Estimates, from a fitted model

Each compound, then its ML-estimated bulk modulus K [GPa]
Ba(MoO3)2 = 74
CoTi2O4 = 173
NbMoIr = 287
NbO2Cl (Pm-3m) = 38.8
Yb0.92Gd0.08 = 17.9
Sc3Rh (Pm-3n) = 85
Fe0.57W0.43Ga = 165
InH6ClO4 = 28.7
Co0.8487Zn0.0943S = 100
Bi0.93Sb0.07 = 34.6
Co3SiC3 = 219
CdSeO4 = 63
TiGeO4 (I4_1/a) = 226
B0.67C0.3N0.7 = 262
GaH3 = 8.8
Pb(SO3)2 = 29.6
Y3Zn3P5 = 75
KNaO0.2Te0.8 = 20.8
BaCaAsF = 43.6
Mn0.88Fe0.12CoGe (P6_3/mmc) = 129
SnNiO3 = 185
Ni2Fe2O7 = 153
Al2SiSe = 67
FeH2 (P4_2/mnm) = 123
AlCrO3 = 238
Mg2Ir5SnSi2 = 213
Co0.5Mn0.5S0.89 (Fm-3m) = 79
K0.71Na1.29MgC2O6 = 60
Pb3ClF5 = 54
Nb2Bi2CO9 = 85
Gd3Co0.2Cu1.8 = 49.2
Y4O5 = 128